Estimates, from a fitted model

Each compound, then its ML-estimated band gap [eV]
Cd0.94Zn0.06Te | 1.5
KIn9Te14 | 1.1
Lu0.45Pr0.55VO4 | 3.4
Zn2BiS2I3 | 1.9
CsSm3S5 | 2.4
Rb2Ge3H12Br2N6O3 | 4.4
As0.7BiTeSb0.3Se2 | 0.37
Hg4Ga4SiSe12 | 1.8
Al2GaBiSe6 | 1.8
Ta5Ni3NO14 | 3.0
CsLaTe2 | 2.6
Nd5Sm3O12 | 4.7
K2Dy1.6Eu0.4Ti3O10 | 3.1
Sr0.4Ba0.6Br2O6 | 5.3
CaLi2O4Sn | 5.0
BaHoCuSe3 (Cmcm) | 2.0
Sr3Cu2(ClO2)2 (I4/mmm) | 1.5
MgTe0.96O0.04 | 3.3
Se0.97S0.03 | 1.9
Cs0.15Na0.85NbO3 (R3c) | 3.5
AgHg1.6Zn0.4AlTe4 | 0.9
Ga2Se2.88S0.12 | 2.2
Fe2Mn0.2Co0.8O4 | 1.6
NaY(Se2O5)2 | 4.5
Hg3PSe4I | 2.2
NdInHg3P4 | 0.58
Zn2TeS | 2.5
Br6PtRb2 | 1.8
CsAl9As2Se11 | 2.7
AgGa3Te5 | 1.2
Mg2ZnS3 | 4.3
Ge2Os | 0.38